# Predictions of a model fitted to DFT for real and hypothetical materials

compound, space group, method, cohesive energy [eV per atom]
AuInZnAl5, R-3m, ML-DFT-r2SCAN, 3.2
Ni4AsB, Immm, ML-DFT-r2SCAN, 4.8
Y4ZnC3, Pmmm, ML-DFT-r2SCAN, 5.5
barium pyrophosphate, P1, ML-DFT-r2SCAN, 5.8
Zn2Pd8Zr, C2/m, ML-DFT-r2SCAN, 4.3
Ba4SbZn, P4/mmm, ML-r2SCAN+rVV10, 2.8
Sn2DyY3C, Immm, ML-DFT-r2SCAN, 5.3
Al2Ir3Sc, P63/mmc, ML-DFT-r2SCAN, 6.4
GaZn2Ti3, P4/mmm, ML-r2SCAN+rVV10, 3.9
AlV2Ti, F-43m, ML-DFT-r2SCAN, 4.6
Pb3Li2Na, P6/mmm, ML-DFT-r2SCAN, 2.3
Se2S3, P3221, ML-r2SCAN+rVV10, 2.8
GaPd3Te4, P-3m1, ML-DFT-r2SCAN, 3.4
TaRh4Al5, P4/mmm, ML-DFT-r2SCAN, 5.8
Cu9Rh2Mg3, Immm, ML-DFT-r2SCAN, 3.7
Y3BAs2Ge2, R-3m, ML-DFT-r2SCAN, 5.0
ScBr2F, Im-3, ML-r2SCAN+rVV10, 4.7
La7Ir2Se2, Imm2, ML-r2SCAN+rVV10, 5.6
Rb9Pu2AgSe6S3, Cc, ML-r2SCAN+rVV10, 3.5
SrCuS, P4/nmm, ML-DFT-r2SCAN, 4.1
Y2La3Se6S4, Fmm2, ML-DFT-r2SCAN, 5.1
SnCo3Mg2, R-3m, ML-DFT-r2SCAN, 3.5
WVZnN3, R3m, ML-r2SCAN+rVV10, 5.7
Mg2TaNb2O8, P-1, ML-DFT-r2SCAN, 6.5
Ga5NiCo, P4/mmm, ML-DFT-r2SCAN, 3.6
Zn4Al, C2/m, ML-DFT-r2SCAN, 1.8
Pd7SnAs2Au2, C2, ML-DFT-r2SCAN, 4.0
LaAl3Si2, C2/m, ML-DFT-r2SCAN, 4.3
Ge2BaIrO8, P2/m, ML-DFT-r2SCAN, 5.0
CsRb7Au2O, Pm, ML-DFT-r2SCAN, 1.9
InPdRhTi, I-4m2, ML-DFT-r2SCAN, 4.8